Estimated by a model fitted to DFT

alpha-gallium(III) nitride, complex of a Ga vacancy and Ga-site As (VGa–AsGa) by surrogate HSE => binding energy of the complex for (As$_{Ga}$–V$_{Ga}$)[+] from As$_{Ga}$[2+] + V$_{Ga}$[−] (energy cost of separating the pair) 1.76 eV
BeO [P63mc], P migration by the interstitial mechanism, wurtzite, charge -1 by ML-estimated r²SCAN => migration barrier 1.5 eV
HfO2 [Pca21], Li on Hf's site next to interstitial Hf by ML-HSE => binding energy of the complex for (Li$_{Hf}$–Hf$_{i}$)[−] from Li$_{Hf}$[3−] + Hf$_{i}$[2+] (energy cost of separating the pair) 2.51 eV
zircon-type ZrSiO$_4$, complex of Si-site Zn and Zr-site Al (ZnSi–AlZr) by ML-predicted HSE (remark: shallow levels aren't counted) => (0/−) defect level above the top of the valence band 1 eV
diamond cubic silicon, complex of an interstitial Co atom and a C substitutional (Co$_{i}$–C$_{Si}$) by ML-HSE => binding energy of the complex for (C$_{Si}$–Co$_{i}$)[+] from C$_{Si}$[0] + Co$_{i}$[+] (energy cost of separating the pair) -0.11 eV
θ-aluminium oxide [C2/m], F$_{i}$ migration, +1 charge state by ML-r²SCAN => migration barrier 1.35 eV
c-boron arsenide, complex of B-site Re and As-site O (ReB–OAs) by ML-predicted HSE => binding energy of the complex for p-type limit, E$_F$ = E$_v$ (energy cost of separating the pair) 0.53 eV
4H-silicon carbide, complex of an interstitial Cu atom and a Si vacancy (Cu$_{i}$–V$_{Si}$) by ML-predicted HSE => binding energy of the complex for neutral pair from neutral constituents (energy cost of separating the pair) 4.42 eV
monoclinic ZrO2 [P21/c], P on Zr's site next to W on Zr's site by surrogate HSE (remark: shallow levels aren't counted) => (3+/2+) defect level below the bottom of the conduction band 2.15 eV
alpha-quartz silicon dioxide, complex of an interstitial Cu atom and Si-site Sc (Cu$_{i}$–Sc$_{Si}$) by estimated HSE => binding energy of the complex for neutral pair from neutral constituents (energy cost of separating the pair) 6.63 eV
cubic Sc2O3 [Ia-3], Al on Sc's site next to P on Sc's site by ML-estimated HSE (remark: shallow levels aren't counted) => (0/2−) defect level above the top of the valence band 4.84 eV
monoclinic HZO (HfZrO$_4$) [Pc], complex of an interstitial Mn atom and Zr-site K (Mn$_{i}$–K$_{Zr}$), an ordered alloy by surrogate HSE (remark: shallow levels aren't counted) => (2−/3−) defect level above the top of the valence band 4.2 eV